Estimates from a network trained on simulations for real and hypothetical materials:

Ta₂NiAs (Amm2)
functional: ML-r²SCAN
F_vib including zero-point energy at 50 K: 32 meV/atom

Sb₁₀S₃ (R3̄m)
functional: ML-r2SCAN+rVV10
F_vib including zero-point energy at 50 K: 20 meV/atom

Na₂AgF₄ (P2₁/c)
functional: ML-r²SCAN
F_vib including zero-point energy at 50 K: 41 meV/atom

BiSc₂InO₆ (R3)
functional: ML-r2SCAN+U
F_vib including zero-point energy at 50 K: 58 meV/atom

Ba₂Sc₂(Ga₂O₅)(GaO₃)₂ (P1̄)
functional: ML-r²SCAN
F_vib including zero-point energy at 50 K: 63 meV/atom

Nb₄VSb (P4/mcc)
functional: ML-r²SCAN
F_vib including zero-point energy at 50 K: 31 meV/atom

BaMg₃(GeO₃)₄ (R32)
functional: ML-r²SCAN
F_vib including zero-point energy at 50 K: 74 meV/atom

KGdP₄O₁₂ (C2/c)
functional: ML-r²SCAN
F_vib including zero-point energy at 50 K: 94 meV/atom